# A fitted model's guesses for materials that may not exist

At the ML-r2SCAN level, KSrPS₄ (space group Pnma) shows an estimated band gap of 2.75 eV.